Machine-learning estimates, not calculations

| formula | theory | remark | interfacial work of separation [J/m^2] |
|---|---|---|---|
| Ca(001) on Sr-ended SrHfO3(010) (orthorhombic perovskite structure) | estimated r2SCAN+rVV10 | this method failed a lab check: a work of adhesion's change between two substrates | 0.6 |
| hexagonal NbN(10-11) on a cubic AgBr(110) substrate | estimated r2SCAN+rVV10 | this method failed a lab check: work of separation | 2.3 |
| cubic Ge(110) on a tetragonal CuInS2(110) substrate | estimated r2SCAN+rVV10 | - | 1.7 |
| tetragonal TiSb2(101) on a tetragonal TiAl(110) substrate | estimated r2SCAN+rVV10 | - | 2.3 |
| body-centered cubic Nb(111) on a cubic LaMg(110) substrate | estimated r2SCAN+rVV10 | - | 2.6 |
| AlB2-type ThNi2(0001) on a hexagonal Zn(0001) substrate | estimated r2SCAN+rVV10 | - | 3.1 |
| face-centered cubic Pt(100) on an orthorhombic GeF2(100) substrate | estimated r2SCAN+rVV10 | this method failed a lab check: work of separation | 1.1 |
| orthorhombic Te2SO7(110) on a triclinic Mg2V2O7(001) substrate | estimated r2SCAN+rVV10 | - | 0.7 |
| cubic BaF2(110) on a cubic MgSe2(100) substrate | estimated r2SCAN+rVV10 | - | 0.6 |
| R-3m MoB2(10-14) on Fm-3m LaMg3(100) | estimated r2SCAN+rVV10 | - | 2.6 |
| film of Tl(0001) on C-terminated WC(0001) | estimated r2SCAN+rVV10 | this method has passed no lab check, and failed one on pairs that react | 2 |
| CrB-type TaB(001) on an orthorhombic Ti3B4(001) substrate | estimated r2SCAN+rVV10 | - | 4.2 |
| tetragonal TaRu(110) on a rhombohedral PdCoO2(01-12) substrate | estimated r2SCAN+rVV10 | - | 3.8 |
| tetragonal FePd(101) on a rhombohedral Ti8C5(01-15) substrate | estimated r2SCAN+rVV10 | - | 3.3 |
| cubic RuAl(110) on a M'-type GdTaO4(001) substrate | estimated r2SCAN+rVV10 | this method failed a lab check: work of separation | 1.3 |
| Cmc21 Cs2S3(110) on P42/mnm SnO2(110) | estimated r2SCAN+rVV10 | - | 0.6 |
| CsCl-type ErMg(110) on a B2 NdCd(111) substrate | estimated r2SCAN+rVV10 | - | 2 |
| Im-3m W(111) on Ccce AuSn4(001) | estimated r2SCAN+rVV10 | - | 3 |
| monoclinic NbAs2(20-1) on a trigonal Nd2O2Se(0001) substrate | estimated r2SCAN+rVV10 | this method failed a lab check: work of separation | 0.9 |
| L12 ScRh3(100) on a cubic RuS2(100) substrate | estimated r2SCAN+rVV10 | this method failed a lab check: work of separation | 3.1 |
| tetragonal MnIr(110) on a cubic Ir(100) substrate | estimated r2SCAN+rVV10 | - | 5.6 |
| tetragonal Nb3B2(111) on a tetragonal Ti2N(210) substrate | estimated r2SCAN+rVV10 | - | 4.7 |
| orthorhombic CuTe(001) on a cubic AlP(110) substrate | estimated r2SCAN+rVV10 | this method failed a lab check: work of separation | 0.3 |
| hexagonal PtSn(10-10) on a cubic YZn(100) substrate | estimated r2SCAN+rVV10 | - | 2.7 |
| cubic SrTl(100) on a C15 PrPt2(100) substrate | estimated r2SCAN+rVV10 | - | 2.4 |
| orthorhombic NbB(010) on a rhombohedral Y6WO12(01-12) substrate | estimated r2SCAN+rVV10 | this method failed a lab check: work of separation | 2 |
| tetragonal VNi3(101) on a rhombohedral NaYS2(0001) substrate | estimated r2SCAN+rVV10 | this method failed a lab check: work of separation | 0.8 |
| antiperovskite Ti3AlC(100) on a pyrite CuS2(100) substrate | estimated r2SCAN+rVV10 | - | 4.1 |
| tetragonal Mo3B2(100) on a cubic SnF3(100) substrate | estimated r2SCAN+rVV10 | this method failed a lab check: work of separation | 2.6 |
| cubic ZnTe(100) on a defect chalcopyrite ZnAl2Te4(100) substrate | estimated r2SCAN+rVV10 | - | 1.1 |
| cubic Co2MnSi(111) on a hexagonal Hf(10-10) substrate | estimated r2SCAN+rVV10 | - | 4.6 |
| cubic Fe(110) on a hexagonal InN(11-20) substrate | estimated r2SCAN+rVV10 | this method failed a lab check: work of separation | 3.2 |